crystal, symmetry, system, method, remark, result
Pt4Ni2Co5V2, "Cm, monoclinic", -, ML-r²SCAN, -, bulk modulus 220 GPa
WRbKO4, "C2/m, monoclinic", Cl_{O}, ML-HSE06, further charges may be stable, transition level above valence band (+1/0) 3.9 eV
"amorphous BaO-GeO2-La2O3 (40.2 mol% GeO2 and 14.9 mol% La2O3, balance BaO)", -, -, ML-r²SCAN, a learned potential made the glass, static dielectric constant 15
Ba2BiCoS5, P-1, -, ML-r2SCAN+U, -, estimated band gap 0.7 eV
tetragonal double perovskite GaSr2SbO6, -, "V_{Ga}[0], Ga-rich", ML-r²SCAN, -, formation energy 9.6 eV
Na7O3, "C2/m, monoclinic", -, ML-r²SCAN, -, estimated band gap 0.0 eV
amorphous Ni49Si37B14, -, -, ML-r²SCAN, a learned potential made the glass, density 6.1 g/cm³
Al5Eu6N, "R-3c, rhombohedral", "V_{N}[0], N-rich", ML-r²SCAN, -, formation energy 2.6 eV
amorphous Te78Ge15As7, -, -, ML-r2SCAN+D3, a learned potential made the glass, formation energy 0.1 eV/atom
V2YLaO8, "Cmcm, orthorhombic", -, "ML-r2SCAN+rVV10, averaged at 300 K", -, mean hole mass 3.1 mₑ
SrLaPdAg, Amm2, -, ML-r²SCAN, -, resistivity at 300 K 32 μΩ cm
MnCu2Sn3, Cmmm, (001) surface, ML-RPBE, -, adsorption energy of OH by RPBE 0.1 eV
CuS2O4Nb2F12, "Fdd2, orthorhombic", -, ML-r²SCAN, -, hole mass 31 m_e
Zn11Ni9B8Rh9, "Pn-3, cubic", -, ML-r²SCAN, -, plasma frequency 2.3 eV
PdV4Se8, P-4m2, (001) surface, ML-rev-vdW-DF2, -, work function 5.3 eV
Cmcm TiSi2(001) on I41/a ZrGeO4(001), -, -, ML-r2SCAN+rVV10 with HSE06 band edges, this method failed a lab check, electron barrier 1.1 eV